Neural-network predictions:

When BaCaCo4Nd2 (space group Pm) is calculated with ML-DFT (r2SCAN), the compression modulus is 36.5 GPa.